Estimated by a model fitted to DFT

ML-HSE run on 4H-SiC in P63mc, Ti on Si's site next to interstitial vanadium (V, which isn't a vacancy) (remark: shallow levels aren't counted) finished: E_CBM - E(0/+1) = 1.07 eV
ML-predicted HSE run on α-aluminium oxide, Si substitutional on Al paired with a Sn substitutional on Al finished: binding energy for (Si_Al–Sn_Al)^-4 from Si_Al^-3 + Sn_Al^-1 (positive if bound) = 0.44 eV
estimated r²SCAN run on zincblende aluminium arsenide in F-43m, cubic, diffusion of interstitial Ar, q=0 finished: migration barrier = 1.16 eV
ML-predicted HSE run on monoclinic hafnium dioxide in P21/c, monoclinic, Be substitutional on Hf paired with Li at an interstitial site finished: binding energy for (Be_Hf–Li_i)^+1 from Be_Hf^0 + Li_i^+1 (positive if bound) = 1.31 eV
ML-estimated r²SCAN run on β-trisilicon tetranitride in P63/m, hexagonal, diffusion of interstitial Cr, q=0 finished: migration barrier = 0.43 eV
ML-predicted HSE run on zincite (zinc monoxide), Lu substitutional on Zn paired with a Na substitutional on Zn finished: binding energy for (Lu_Zn–Na_Zn)^0 from Lu_Zn^+1 + Na_Zn^-1 (positive if bound) = 0.51 eV
ML-estimated HSE run on α-quartz silicon(IV) oxide in P3221, trigonal, C substitutional on Si paired with a Sc substitutional on Si (remark: shallow levels aren't counted) finished: E(0/+1) - E_VBM = 0.69 eV
ML-estimated HSE run on bixbyite indium sesquioxide, N substitutional on O paired with a S substitutional on O finished: binding energy for (N_O–S_O)^+5 from N_O^+3 + S_O^+2 (positive if bound) = -0.35 eV
ML-HSE run on 2H-molybdenum(IV) sulfide in P63/mmc, hexagonal, Ti substitutional on Mo paired with Mn at an interstitial site finished: binding energy for Fermi level at the conduction band minimum (positive if bound) = 1.29 eV
ML-HSE run on periclase (magnesium monoxide), Li substitutional on Mg paired with a N substitutional on O (remark: shallow levels aren't counted) finished: E(+2/+3) - E_VBM = 0.55 eV
ML-HSE run on diamond cubic elemental silicon, H at an interstitial site paired with a native Si interstitial finished: binding energy for Fermi level at the conduction band minimum (positive if bound) = 1.79 eV
estimated HSE run on monoclinic ZrO2 in P21/c, Sc on Zr's site next to Sn on Zr's site (remark: shallow levels aren't counted) finished: E(-1/0) - E_VBM = 0.67 eV
estimated HSE run on wurtzite gallium mononitride in P63mc, hexagonal, Ag substitutional on Ga paired with a Na substitutional on Ga finished: binding energy for (Ag_Ga–Na_Ga)^-1 from Ag_Ga^0 + Na_Ga^-1 (positive if bound) = 0.61 eV
surrogate HSE run on diamond-cubic germanium in Fd-3m, cubic, Cl at an interstitial site paired with Ni at an interstitial site finished: binding energy for Fermi level at the valence band maximum (positive if bound) = 0.26 eV
ML-HSE run on wurtzite AlN in P63mc, As on N's site next to Nb on Al's site (remark: shallow levels aren't counted) finished: E(+2/+4) - E_VBM = 0.1 eV
ML-HSE run on hafnium zirconate in Pc, monoclinic, Ca substitutional on Hf paired with an O monovacancy, ordered alloy phase (remark: shallow levels aren't counted) finished: E_CBM - E(-4/-2) = 0.19 eV